Surrogate-model predictions

[ML-estimated r2SCAN+rVV10] cubic NbRh3(100)/cubic CoSi(100) stack: ideal work of separation = 4.4 J/m2
[ML-estimated r2SCAN+rVV10] cubic TmTl(111)/hexagonal Be(10-10) stack: ideal work of separation = 2.24 J/m2
[ML-estimated r2SCAN+rVV10] Pm-3m VTc(111) on R-3m RbHoSe2(0001) (remark: this method failed a lab check: work of separation): ideal work of separation = 0.43 J/m2
[ML-estimated r2SCAN+rVV10] cubic GaSb(110)/rhombohedral NaHoS2(10-14) stack: ideal work of separation = 0.35 J/m2
[ML-estimated r2SCAN+rVV10] cubic HoRh(110)/tetragonal MoO2(001) stack: ideal work of separation = 3.01 J/m2
[ML-estimated r2SCAN+rVV10] cubic BP(100)/cubic Rb2PbCl6(100) stack: ideal work of separation = 0.36 J/m2
[ML-estimated r2SCAN+rVV10] tetragonal Fe2B(001)/tetragonal TiGa3(001) stack: ideal work of separation = 4.42 J/m2
[ML-estimated r2SCAN+rVV10] orthorhombic Hf3AlN(010)/monoclinic Y2SiO5(20-1) stack (remark: this method failed a lab check: work of separation): ideal work of separation = 1.86 J/m2
[ML-estimated r2SCAN+rVV10] tetragonal CdZnTe2(001) [zincblende (100)]/cubic BaS(100) stack: ideal work of separation = 0.68 J/m2
[ML-estimated r2SCAN+rVV10] orthorhombic MoP2(010)/hexagonal Ru2B3(10-12) stack: ideal work of separation = 2.5 J/m2
[ML-estimated r2SCAN+rVV10] cubic DyH2(111)/tetragonal IrO2(110) stack: ideal work of separation = 4.11 J/m2
[ML-estimated r2SCAN+rVV10] cubic Ni3Si(100)/orthorhombic Ru2Si(100) stack: ideal work of separation = 4.65 J/m2
[ML-estimated r2SCAN+rVV10] cubic AlSb(100)/cubic CsBr(110) stack: ideal work of separation = 0.44 J/m2
[ML-estimated r2SCAN+rVV10] Im-3m Mo(110) on I4/mmm TiH2(112): ideal work of separation = 3.18 J/m2
[ML-estimated r2SCAN+rVV10] cubic Au(111)/orthorhombic VB(010) stack: ideal work of separation = 3.58 J/m2
[ML-estimated r2SCAN+rVV10] hexagonal Ti2InN(0001)/trigonal CaI2(0001) stack (remark: this method failed a lab check: work of separation): ideal work of separation = 0.32 J/m2
[ML-estimated r2SCAN+rVV10] tetragonal BaTiO3(100)/cubic Cu3NbS4(100) stack: ideal work of separation = 1.03 J/m2
[ML-estimated r2SCAN+rVV10] cubic ZrC(100)/hexagonal ZnO(10-10) stack (remark: this method failed a lab check: work of separation): ideal work of separation = 1.73 J/m2
[ML-estimated r2SCAN+rVV10] trigonal Tm2O2S(0001)/tetragonal Ca2ZnN2(110) stack: ideal work of separation = 0.86 J/m2
[ML-estimated r2SCAN+rVV10] film of TiAl(101) on WB(110) (α-MoB type) (remark: this method has passed no lab check, and failed one on pairs that react): ideal work of separation = 3.81 J/m2
[ML-estimated r2SCAN+rVV10] orthorhombic PtGeSe(010)/SnSe(010) [Cmcm] stack: ideal work of separation = 0.46 J/m2
[ML-estimated r2SCAN+rVV10] cubic Pt(110)/orthorhombic Pd2B(110) stack: ideal work of separation = 3.36 J/m2
[ML-estimated r2SCAN+rVV10] rhombohedral Pd20Te7(11-20)/monoclinic Ta2O5(110) stack (remark: this method failed a lab check: work of separation): ideal work of separation = 0.88 J/m2
[ML-estimated r2SCAN+rVV10] trigonal GaPO4(0001)/orthorhombic CaBr2(110) stack: ideal work of separation = 0.7 J/m2